A fitted model's guesses for known or invented materials (not first-principles results)

interface between NiAl (110) and ZnGa2O4 (001) (spinel structure) by ML-r2SCAN+rVV10 with HSE06 band edges -> n-type Schottky barrier 0.59 eV
AcNbO4 (P-1), (010) surface, from the bulk band edges by ML-r2SCAN -> E_vac − E_VBM 6.87 eV
HfSe2 (P6_3/mmc, no. 194), substitutional F impurity at the Se site by ML-DD-RSH-CAM (remark: further charges may be stable) -> charge-state transition level (+/0) referenced to the VBM 1.30 eV
FeMo3Nb4 (113) (P4_2/ncm, no. 138) by ML-r2SCAN -> r²SCAN ΔE_ads(H) -1.00 eV
interface between Sn (100) and Si-ended Mo3Si (110) (A15 structure) by ML-r2SCAN+rVV10 (remark: this method failed a lab check) -> work of separation W_sep 1.86 J m⁻²
single-layer WSSe (S side down) contacted by TaN (110) by ML-r2SCAN+rVV10 with HSE06 band edges (remark: this method failed a lab check) -> n-type Schottky barrier 0.46 eV
Al15Cu2Sr2 (R-3m, no. 166) by ML-r2SCAN -> unscreened plasma frequency 4.73 eV
ordered CdGeAs1.5P0.5 (C2, no. 5), substitutional Sb impurity at the Ge site by ML-HSE06 (remark: further charges may be stable) -> charge-state transition level (+/0) referenced to the VBM 0.81 eV